{"compound": "rhombohedral O9Sr3Te2", "space_group": "#167", "method": "ML-r2SCAN meta-GGA", "hole mass [m₀]": 2.65}
{"compound": "Ca5C4S", "space_group": "Cm", "method": "ML-r2SCAN meta-GGA", "remark": "without LO-TO splitting", "highest Γ-point phonon frequency [cm-1]": 1502}
{"compound": "amorphous Ti85Si15 oxide", "method": "ML-r2SCAN+rVV10", "remark": "a learned potential made the glass", "Young's modulus of elasticity [GPa]": 110}
{"compound": "AlAs0.875Sb0.125/Zn0.625Cd0.375Se on InP(110)", "method": "ML-HSE06 + spin-orbit coupling", "remark": "this method failed a lab check", "conduction band step from AlAs0.875Sb0.125 to Zn0.625Cd0.375Se [eV]": -0.66}
{"compound": "polar orthorhombic hafnia-structured hafnium oxide (110) covered by titanium aluminide (101)", "method": "ML-r2SCAN+rVV10 with HSE06 band edges", "n-type SBH [eV]": 1.84}
{"compound": "monoclinic BK3P2", "space_group": "#14", "system": "V_P", "method": "ML-r2SCAN with HSE06 band edges", "remark": "further charges may be stable", "(0/+) charge transition level above the VBM [eV]": 1.79}
{"compound": "CsPd2Pt3", "space_group": "P3m1", "system": "(0001) surface", "method": "ML-r2SCAN meta-GGA", "surface energy per unit area [J m⁻²]": 0.32}
{"compound": "monoclinic copper germanium sulfide (010)/tetragonal tribarium silicate (112) stack", "method": "ML-r2SCAN+rVV10 with HSE06 band edges", "valence band step from Ba3SiO5 to Cu2GeS3 [eV]": -0.03}
{"compound": "langbeinite-type Mg2Mo3O12Tl2", "method": "ML-HSE06 hybrid DFT", "predicted VBM–CBM gap [eV]": 5.11}
{"compound": "tetragonal BiCl4K", "space_group": "#123", "method": "ML-HSE06 hybrid DFT", "predicted VBM–CBM gap [eV]": 3.56}
{"compound": "(201)-oriented tetragonal O3Sr surface", "space_group": "#113", "method": "ML-r2SCAN meta-GGA", "surface energy per unit area [J m⁻²]": 0.67}
{"compound": "Ca3La2Rb3WF18", "space_group": "P1", "method": "ML-r2SCAN meta-GGA", "predicted VBM–CBM gap [eV]": 2.26}
{"compound": "Mn4Rh2As3", "space_group": "Amm2", "method": "ML-r2SCAN meta-GGA", "bulk modulus [GPa]": 111}
{"compound": "monolayer HfS2 on HfSiS", "method": "ML-r2SCAN+rVV10", "rigid work of separation [J m⁻²]": 0.26}
{"compound": "orthorhombic CdO3Sr2", "space_group": "#71", "method": "ML-QSGW", "predicted VBM–CBM gap [eV]": 4.54}
{"compound": "Ag2ZrKS2", "space_group": "Pnma", "method": "ML-r2SCAN meta-GGA", "shear modulus μ [GPa]": 17.4}
{"compound": "Ti0.49Si0.36Hf0.15O2 glass", "method": "ML-r2SCAN with HSE06's shift", "remark": "a learned potential made the glass; this method failed a lab check", "predicted optical band gap E_g from the Tauc plot [eV]": 4.36}
{"compound": "orthorhombic AsPSiZn", "space_group": "#24", "system": "Nb_Si", "method": "ML-r2SCAN with HSE06 band edges", "remark": "further charges may be stable", "(−/0) charge transition level above the VBM [eV]": 1.38}
{"compound": "KCsThTe3", "space_group": "Cmcm", "method": "ML-r2SCAN+rVV10", "hole mass [m₀]": 1.30}
{"compound": "(010)-oriented monoclinic C8H6N2O3 surface", "space_group": "#14", "system": "from the bulk band edges", "method": "ML-HSE06 hybrid DFT", "IP [eV]": 6.26}
{"compound": "rhombohedral BeCd2Sb4Se4Zn", "space_group": "#160", "method": "ML-r2SCAN meta-GGA", "effective mass of electrons [m₀]": 0.165}
{"compound": "La0.52Si0.41Y0.07OxNy glass (N/(N+O) = 0.31)", "method": "ML-r2SCAN meta-GGA", "remark": "a learned potential made the glass", "form. energy [eV per atom]": -2.79}
{"compound": "(301)-oriented orthorhombic CoEuGa3H3La surface", "space_group": "#44", "method": "ML-r2SCAN meta-GGA", "surface energy per unit area [J m⁻²]": 1.03}
{"compound": "SnNbO3H", "space_group": "Pna21", "system": "(100) surface", "method": "ML-r2SCAN meta-GGA", "IP [eV]": 5.41}
{"compound": "triclinic AgKNO4Rb", "space_group": "#2", "method": "ML-r2SCANh", "total (electronic + ionic) dielectric constant": 6.06}
{"compound": "rhombohedral Li5O8Sc3", "space_group": "#166", "method": "ML-r2SCAN meta-GGA", "bulk modulus [GPa]": 108}
{"compound": "amorphous Si52Ba25Nb23 oxide", "method": "ML-r2SCAN+rVV10", "remark": "a learned potential made the glass", "energy of formation from the elements [eV per atom]": -3.07}
{"compound": "TiNi3 on AlGaAs2(110)", "method": "ML-r2SCAN with HSE06 band edges", "remark": "this method failed a lab check", "n-type SBH [eV]": 0.78}
{"compound": "R3m MoS2(0001) on Fm-3m K2Te(110)", "method": "ML-r2SCAN+rVV10", "remark": "this method failed a lab check", "work per unit area to separate the interface into two free surfaces [J m⁻²]": 0.24}
{"compound": "F-43m ZnSe(110) on P21 HfZrO4(001) [ferroelectric hafnia (100)]", "method": "ML-r2SCAN+rVV10", "remark": "this method failed a lab check", "work per unit area to separate the interface into two free surfaces [J m⁻²]": 0.62}
{"compound": "(401)-oriented monoclinic CaO8P2Ti surface", "space_group": "#12", "system": "from the bulk band edges", "method": "ML-r2SCAN meta-GGA", "IP [eV]": 8.23}
{"compound": "(10-11)-oriented rhombohedral Au3Rb3Sb2 surface", "space_group": "#166", "method": "an ML model of the study of adsorption in HSE06 (starting from r2SCAN+rVV10's structures)", "HSE06 adsorption energy of CO [eV]": -0.21}